Surrogate-model predictions

compound	space group	case	functional	pairing energy ((B(Al)–vanadiumᵢ)⁻¹ formed from B(Al)⁰ + vanadiumᵢ⁻¹, energy cost of separating the pair) [eV]
wurtzite AlN	P63mc	B on Al's site next to interstitial vanadium (V, which isn't a vacancy)	ML-HSE	1.5